Estimated by a model fitted to DFT

Within ML-HSE06 hybrid DFT, the P_Si-Pd_Si complex in diamond cubic elemental silicon (Fd-3m, No. 227) (remark: shallow levels aren't counted) is found to have a trap level E_t − E_v (0/-1) of 1.01 eV. Within estimated HSE06 hybrid DFT, the Hf_In-Sc_In complex in cubic diindium trioxide (remark: shallow levels aren't counted) is found to have a trap level E_t − E_v (+2/+1) of 0.09 eV. Interstitial Be next to interstitial H in wurtzite GaN (P63mc) was studied in surrogate HSE06 hybrid DFT (remark: shallow levels aren't counted), where its trap level E_t − E_v (+3/+1) equals 1.44 eV. The C_Zn-K_i complex in wurtzite zinc monoxide was studied in ML-estimated HSE06 hybrid DFT (remark: shallow levels aren't counted), where its trap level E_t − E_v (+3/+1) equals 1.71 eV. The Hf_Ga-Ni_i complex in zincblende gallium monophosphide (F-43m, No. 216) was studied in ML-HSE06 hybrid DFT (remark: shallow levels aren't counted), where its trap level E_t − E_v (+2/+1) equals 0.13 eV. Within ML-predicted HSE06 hybrid DFT, the C_O-Mg_Sn complex in rutile tin(IV) oxide (remark: shallow levels aren't counted) is found to have a trap level E_t − E_v (+4/+2) of 1.58 eV. The Fe_Ga-Ga_As complex in ZB gallium monoarsenide was studied in estimated HSE06 hybrid DFT (remark: shallow levels aren't counted), where its trap level E_t − E_v (+1/0) equals 0.27 eV. Ga on Si's site next to interstitial vanadium (V, which isn't a vacancy) in ZrSiO4 (I41/amd) was studied in ML-estimated HSE06 hybrid DFT (remark: shallow levels aren't counted), where its trap level E_t − E_v (+2/+1) equals 2.82 eV. The B_Ge-H_i complex in rutile germanium(IV) oxide (P42/mnm, No. 136) was studied in surrogate HSE06 hybrid DFT (remark: shallow levels aren't counted), where its trap level E_t − E_v (+1/0) equals 0.13 eV. The F_i-Na_i complex in rocksalt magnesium monoxide was studied in ML-predicted HSE06 hybrid DFT (remark: shallow levels aren't counted), where its trap level E_t − E_v (+2/+1) equals 0.26 eV. The B_Hf-In_Zr complex in HfZrO4 (hafnium zirconate) (Pc, No. 7) (compositionally ordered alloy) was studied in surrogate HSE06 hybrid DFT (remark: shallow levels aren't counted), where its trap level E_t − E_v (+1/0) equals 0.76 eV. The Sn_Al-V_Al complex in 2H-aluminium nitride was studied in estimated HSE06 hybrid DFT (remark: shallow levels aren't counted), where its trap level E_t − E_v (0/-1) equals 2.04 eV. Within estimated HSE06 hybrid DFT, the In_Sc-Mg_Sc complex in C-type scandium sesquioxide (remark: shallow levels aren't counted) is found to have a trap level E_t − E_v (-1/-3) of 5.61 eV. The Br_N-V_B complex in h-boron nitride was studied in ML-predicted HSE06 hybrid DFT (remark: shallow levels aren't counted), where its trap level E_t − E_v (+2/+1) equals 0.06 eV. The I_Te-V_Zn complex in cubic zinc telluride was studied in surrogate HSE06 hybrid DFT (remark: shallow levels aren't counted), where its trap level E_t − E_v (0/-1) equals 0.19 eV. The Ta_Ca-Cl_i complex in CaF2 (calcium difluoride) (Fm-3m, No. 225) was studied in surrogate HSE06 hybrid DFT (remark: shallow levels aren't counted), where its trap level E_t − E_v (-1/-2) equals 8.86 eV.